Estimates, from a fitted model

Columns: ML-estimated energy of formation [eV/atom]; ML-estimated nanoindentation hardness [HV]; ML-estimated bulk modulus [GPa]; ML-estimated highest phonon frequency [THz]
Cr0.4092Ni0.6138Sb: -0.22 536 103 8.20
Al0.94P0.06 (I4/mmm): -0.11 267 78 10.9
Ca3Sr2SiS7: -2.1 356 52 14.9
MgSb: -0.37 193 42.1 7.27
CaAlSnO4F: -3.0 688 117 25.2
Ga2Ni: -0.34 453 117 6.75
EuOF: -3.8 658 132 13.6
Ca5S4Se: -2.4 273 60 7.95